Surrogate-model predictions

antiferrodistortive SrTiO3, La_Sr-Ni_Ti pair
functional: ML-predicted HSE06
energy released by the reaction La_Sr(+1) + Ni_Ti(-1) → La_Sr–Ni_Ti(0): -0.03 eV

zinc-blende GaAs in F-43m, single La atom replacing Ga and one Mn atom in place of a host Ga atom side by side
functional: ML-HSE06
binding energy (positive if they attract) (La_Ga(0) + Mn_Ga(+1) → La_Ga–Mn_Ga(+1)): 0.19 eV

CuAu-type InGaAs2, nearest-neighbor pair of an In atom at an interstitial site and Cu replacing an In atom, an ordered alloy
functional: ML-predicted HSE06
neutral-state association energy: 2.82 eV

monoclinic ZrO2 in P21/c, nearest-neighbor pair of an extra, interstitial Zr atom and a Ga_Zr substitution
functional: ML-estimated HSE06
binding energy at E_F = the conduction band's bottom: 1.3 eV

crystalline InGaZnO4, with Ga and Zn ordered in rows, nearest-neighbor pair of substitutional Y on the Zn sublattice and N replacing an O atom
functional: ML-HSE06
neutral-state association energy: 1.39 eV

anatase TiO2 in I41/amd, nearest-neighbour configuration of a vacancy left by a missing O atom and the P-on-O substitution
functional: ML-predicted HSE06
binding energy of the pair in charge state +7: -0.27 eV

β-Si3N4, Ca_Si substitutional defect in the first coordination shell of a vacant Si site
functional: ML-predicted HSE06
binding energy of the complex formed via Ca_Si(-2) + v_Si(-4) → Ca_Si–v_Si(-6): -2.02 eV

CaF2 in Fm-3m, nearest-neighbor pair of an O atom at an interstitial site and Mg substituting for Ca
functional: ML-HSE06
binding energy (positive if they attract) (Mg_Ca(0) + O_i(-2) → Mg_Ca–O_i(-2)): 0.43 eV

θ-Al2O3, indium substituting for aluminum next to silicon replacing an oxygen atom
functional: ML-HSE06
binding energy, neutral complex from neutral partners: 0.32 eV

wurtzite BeO, 1NN complex of the N interstitial with Hf occupying one Be site
functional: ML-HSE06
Fermi-level-dependent binding energy at the valence band's top: -2.7 eV

germanium, In atom occupying a Ge site paired with Te in place of one Ge atom
functional: estimated HSE06
association energy for In_Ge(-1) + Te_Ge(+2) → In_Ge–Te_Ge(+1): 0.89 eV

wurtzite GaN, Li on Ga's site next to Lu on Ga's site
functional: ML-estimated HSE06
binding energy of the complex formed via Li_Ga(-2) + Lu_Ga(0) → Li_Ga–Lu_Ga(-2): 0.16 eV

rutile SnO2, Cu atom occupying a Sn site paired with a vacant Sn site
functional: surrogate HSE06
binding energy (positive if they attract) (between neutral defects): 1.96 eV

polar orthorhombic HfO2, Ba occupying one Hf site immediately neighbouring the Hf monovacancy
functional: ML-estimated HSE06
reaction energy gain for Ba_Hf(0) + v_Hf(0) → Ba_Hf–v_Hf(0): 2.39 eV

bixbyite In2O3, Sn_In-Cu_i complex
functional: ML-HSE06
binding energy (positive if they attract) (between neutral defects): -0.3 eV

zinc-blende InP, nearest-neighbour pair of S at a site normally held by P and Ta occupying one In site
functional: surrogate HSE06
binding energy (positive if they attract) (S_P(+1) + Ta_In(+1) → S_P–Ta_In(+2)): -0.33 eV

4H-SiC in P63mc, Ti on Si's site next to interstitial Cu
functional: ML-HSE06
binding energy of the 0 complex: 0.92 eV

HfZrO4 in Pc, nearest-neighbor pair of a Mg_Hf substitution and B in place of one Zr atom, an ordered alloy
functional: estimated HSE06
binding energy (positive if they attract) (between neutral defects): 1.58 eV

c-BAs, Ga_B-Zn_B complex
functional: surrogate HSE06
binding energy (positive if they attract) (between neutral defects): 0.01 eV

C in Fd-3m, Cl_i interstitial next to a sodium atom at an interstitial site
functional: surrogate HSE06
neutral binding energy: 3.03 eV

zinc-blende CdTe in F-43m, P on Te's site next to interstitial Ni
functional: ML-estimated HSE06
binding energy (positive if they attract) (P_Te(-1) + Ni_i(+1) → P_Te–Ni_i(0)): 0.62 eV

diamond cubic Si, Se substituting for Si in the first coordination shell of the Pd_Si substitutional defect
functional: ML-HSE06
energy gain upon Pd_Si(0) + Se_Si(+1) → Pd_Si–Se_Si(+1): 1.34 eV

zinc-blende SiGe, nearest-neighbor pair of an O_i interstitial and a Be_i interstitial, an ordered alloy
functional: ML-estimated HSE06
reaction energy gain for Be_i(0) + O_i(0) → Be_i–O_i(0): 0.57 eV

zinc-blende ZnSe, single Ta atom replacing Zn and Ti on the Zn sublattice side by side
functional: estimated HSE06
pair binding energy (Ta_Zn(+1) + Ti_Zn(+1) → Ta_Zn–Ti_Zn(+2)): -0.2 eV